Estimates for ideal, clean interfaces

{"formula": "cubic Ir3Ge7 (100) on top of rhombohedral Ni3Se2 (10-11)", "xc": "ML-predicted r²SCAN+rVV10", "work of separation per unit area [J m⁻²]": 1.69}
{"formula": "P6/mmm ScB2(11-20) on I-4 Cu2ZnSnS4(100)", "xc": "ML-predicted r²SCAN+rVV10", "remark": "this method failed a lab check: work of separation", "work of separation per unit area [J m⁻²]": 2.22}
{"formula": "cubic YZn (110) on top of tetragonal Hf3Si2 (110)", "xc": "ML-predicted r²SCAN+rVV10", "work of separation per unit area [J m⁻²]": 3.53}
{"formula": "Pm-3m PdCu3(110) on I-42d CuInSe2(101)", "xc": "ML-predicted r²SCAN+rVV10", "remark": "this method failed a lab check: work of separation", "work of separation per unit area [J m⁻²]": 1.7}
{"formula": "hexagonal Pt2B (0001) on top of hexagonal WB2 (10-12)", "xc": "ML-predicted r²SCAN+rVV10", "work of separation per unit area [J m⁻²]": 3.65}
{"formula": "P6/mmm SrAg5(0001) on Fm-3m CaS(100)", "xc": "ML-predicted r²SCAN+rVV10", "remark": "this method failed a lab check: work of separation", "work of separation per unit area [J m⁻²]": 0.68}
{"formula": "L10 NbIr (101) on top of tetragonal AgInSe2 (110)", "xc": "ML-predicted r²SCAN+rVV10", "remark": "this method failed a lab check: work of separation", "work of separation per unit area [J m⁻²]": 2.11}
{"formula": "orthorhombic Cu2GeTe3 (101) on top of monoclinic NbTe2 (20-1)", "xc": "ML-predicted r²SCAN+rVV10", "work of separation per unit area [J m⁻²]": 0.46}